Estimated by a model fitted to DFT

Formula, Space group, Case, Functional, Remark, Result
diamond cubic silicon, -, substitutional N complexed with substitutional Ag (N_Si–Ag_Si), surrogate DFT-HSE06, shallow levels aren't counted, (−1/0) defect level above the top of the valence band 0.68 eV
orthorhombic hafnia, Pca21, substitutional Cu on the Hf site complexed with substitutional C on the O site (Cu_Hf–C_O), estimated DFT-HSE06, shallow levels aren't counted, (−3/−2) defect level above the top of the valence band 3.95 eV
HfZrO4, Pc, "Al on Hf's site next to Mg on Zr's site, an ordered alloy", ML-DFT-HSE06, shallow levels aren't counted, (−3/−1) defect level above the top of the valence band 1.68 eV
theta-aluminum oxide, C2/m, substitutional Li on the Al site complexed with substitutional Ga on the Al site (Li_Al–Ga_Al), surrogate DFT-HSE06, shallow levels aren't counted, (−2/−1) defect level above the top of the valence band 1.59 eV
4H-SiC, P63mc, S on C's site next to Ti on C's site, ML-estimated DFT-HSE06, shallow levels aren't counted, (+2/+3) defect level above the top of the valence band 0.14 eV
cubic zinc sulphide, -, H in an interstitial position complexed with substitutional Hf on the Zn site (H_i–Hf_Zn), estimated DFT-HSE06, shallow levels aren't counted, (+1/+3) defect level above the top of the valence band 0.96 eV
zincblende boron nitride, -, Li in an interstitial position complexed with substitutional Cl on the N site (Li_i–Cl_N), surrogate DFT-HSE06, shallow levels aren't counted, (−1/+1) defect level above the top of the valence band 5.72 eV
zinc-blende InP, F-43m, Ga on P's site next to Mo on In's site, ML-DFT-HSE06, shallow levels aren't counted, (+1/+2) defect level above the top of the valence band 0.14 eV
monoclinic IGZO, P2/m, "substitutional Re on the In site complexed with substitutional N on the O site (Re_In–N_O), ordered mixed crystal", estimated DFT-HSE06, shallow levels aren't counted, (0/+1) defect level above the top of the valence band 2.63 eV
zircon (ZrSiO4), -, N in an interstitial position complexed with substitutional Sr on the Si site (N_i–Sr_Si), surrogate DFT-HSE06, shallow levels aren't counted, (+1/+2) defect level above the top of the valence band 1.12 eV
wurtzite GaN, P63mc, As on N's site next to F on N's site, ML-estimated DFT-HSE06, shallow levels aren't counted, (0/+2) defect level above the top of the valence band 2.37 eV
low quartz (silicon dioxide), -, vanadium in an interstitial position complexed with substitutional S on the O site, surrogate DFT-HSE06, shallow levels aren't counted, (0/+1) defect level above the top of the valence band 5.36 eV
hexagonal lanthana, P-3m1, Cl in an interstitial position complexed with substitutional Fe on the La site (Cl_i–Fe_La), ML-predicted DFT-HSE06, shallow levels aren't counted, (+1/+2) defect level above the top of the valence band 0.81 eV
beta-Ga2O3, C2/m, Al on Ga's site next to Re on Ga's site, estimated DFT-HSE06, shallow levels aren't counted, (+2/+3) defect level above the top of the valence band 1.47 eV
rutile titania, P42/mnm, substitutional W on the Ti site complexed with substitutional As on the O site (W_Ti–As_O), ML-predicted DFT-HSE06, shallow levels aren't counted, (+1/+3) defect level above the top of the valence band 1.79 eV
tetragonal stannous oxide, -, vanadium in an interstitial position complexed with Fe in an interstitial position, ML-DFT-HSE06, shallow levels aren't counted, (+2/+3) defect level above the top of the valence band 0.34 eV
diamond (carbon), -, H in an interstitial position complexed with substitutional Au (H_i–Au_C), surrogate DFT-HSE06, shallow levels aren't counted, (−1/0) defect level above the top of the valence band 2.44 eV
ceria (cerium dioxide), Fm-3m, substitutional Zr on the Ce site complexed with substitutional C on the O site (Zr_Ce–C_O), ML-predicted DFT-HSE06, shallow levels aren't counted, (+4/+6) defect level above the top of the valence band 1.88 eV
cubic calcium fluoride, Fm-3m, substitutional O on the F site complexed with substitutional Al on the Ca site (O_F–Al_Ca), ML-predicted DFT-HSE06, shallow levels aren't counted, (0/+1) defect level above the top of the valence band 3.32 eV
C-type scandia, -, Mn in an interstitial position complexed with a vacancy on the Sc sublattice (Mn_i–V_Sc), surrogate DFT-HSE06, shallow levels aren't counted, (+2/+3) defect level above the top of the valence band 0.75 eV
wurtzite AlN, P63mc, "B on Al's site next to interstitial vanadium (V, which isn't a vacancy)", ML-predicted DFT-HSE06, shallow levels aren't counted, (−1/0) defect level above the top of the valence band 5.11 eV
bixbyite indium(III) oxide, -, substitutional Na on the In site complexed with substitutional Hf on the In site (Na_In–Hf_In), ML-DFT-HSE06, shallow levels aren't counted, (−1/0) defect level above the top of the valence band 0.69 eV
molybdenite (molybdenum disulphide), P63/mmc, substitutional Fe on the Mo site complexed with substitutional Be on the Mo site (Fe_Mo–Be_Mo), estimated DFT-HSE06, shallow levels aren't counted, (−3/−2) defect level above the top of the valence band 1.11 eV
hafnon (hafnium orthosilicate), -, substitutional Sr on the Hf site complexed with substitutional Ga on the Si site (Sr_Hf–Ga_Si), surrogate DFT-HSE06, shallow levels aren't counted, (−1/0) defect level above the top of the valence band 0.87 eV